A machine-learned model estimated all of the following values to approximate the stated functional; they are not calculations or measurements. Some random noise has been added.

Method: estimated r2SCAN; property: segregation energy per dopant atom; structure: the Ca/Ge(001) interface with a single Al interstitial (remark: an idealized interface); value: -3.6 eV.
What does estimated r2SCAN give for the interface segregation energy (referenced to the dopant inside the semiconductor, negative if the best interface site attracts it) of the amorphous La0.6Al0.4O1.5/Ge(001) heterointerface hosting C on the Ge sublattice (remark: an idealized interface; a learned potential made the glass)? about -1.0 eV.
Based on estimated r2SCAN, the interface segregation energy (lowest-energy interface site minus semiconductor bulk site) for Se on a host lattice site at the interface that Si(110) forms with LaGa2 (relaxed from COD 8101139) (remark: an idealized interface) is estimated at -2.6 eV.
For the interface segregation energy (referenced to the dopant inside the semiconductor, negative if the best interface site attracts it) of As occupying one Si site at the plane of contact between TaGe2 and Si(001) (remark: an idealized interface), estimated r2SCAN yields -0.34 eV.
Turning to As on the Si sublattice located at the Si(110)/Mg boundary (remark: an idealized interface), the estimated r2SCAN interface segregation energy (lowest-energy interface site minus semiconductor bulk site) amounts to about -1.0 eV.
Based on estimated r2SCAN, the segregation energy (minimum dopant energy over interface sites minus its energy within the semiconductor) for N occupying one Si site at the interface between Hf3Si2 and Si(111) (remark: an idealized interface) is estimated at -3.2 eV.
The short answer is that the estimated r2SCAN segregation energy (negative when the best interface site is more stable than a site inside the semiconductor) for interstitial N at the boundary between Si(111) and a film of Mo8P5 (relaxed from COD 1527600) (remark: an idealized interface) is -2.1 eV.
Here the segregation energy per atom (most stable interface position minus a position inside the semiconductor) for the Mg-on-Si substitution located at the Si(111)/PdCoO2 (delafossite) boundary (remark: an idealized interface) is given by estimated r2SCAN as -2.7 eV.
When the H_i defect sitting between the amorphous Hf0.5Zr0.5O1.45N0.36 film and the Si(001) surface (remark: an idealized interface; a learned potential made the glass) is treated with estimated r2SCAN, the minimum segregation energy (interface minus semiconductor interior, at the most favourable site) is -1.4 eV.
The estimated r2SCAN result for the bulk-to-interface segregation energy of N at a site normally held by Si at the buried interface of YGe-covered Si(001) (remark: an idealized interface) is about -2.20 eV.
For Mg on a host lattice site at the boundary between SiGe(001) and a film of amorphous La0.6Sc0.4O1.5 (remark: an idealized interface; a learned potential made the glass), we find the estimated r2SCAN dopant segregation energy (best interface site relative to the semiconductor interior, negative if the interface is preferred) to be -0.9 eV.
The estimated r2SCAN result for the best-site segregation energy of an extra Zn atom between lattice sites placed at the GdSi (FeB type)-on-Ge(001) interface (remark: an idealized interface) is -2.4 eV.
The dopant segregation energy (best interface site relative to the semiconductor interior, negative if the interface is preferred) for an extra Nb atom between lattice sites where Li meets Si(111) (remark: an idealized interface), according to estimated r2SCAN, is -0.6 eV.
Turning to the amorphous Ca0.8Ge0.2O1.2/SiGe(001) interface with substitutional Sb (remark: an idealized interface; a learned potential made the glass), the estimated r2SCAN segregation energy (dopant energy at the best interface site minus that inside the semiconductor) amounts to about -0.23 eV.
The estimated r2SCAN bulk-to-interface transfer energy (dopant energy at the best interface site minus that in the semiconductor) for Zr (hcp) on Si(111) with a single Li interstitial at the interface (remark: an idealized interface) is -0.5 eV.
The estimated r2SCAN interfacial dopant segregation energy for substitutional Zn where Lu3Si5 (AlB2 type with ordered vacancies) meets Si(111) (remark: an idealized interface) is -1.4 eV.
With exchange and correlation described by estimated r2SCAN, the segregation energy (final minus initial energy as the dopant leaves the semiconductor interior for the best interface site) for a single P atom replacing Si at the interface that Si(110) forms with CuS2 (remark: an idealized interface) is -0.5 eV.
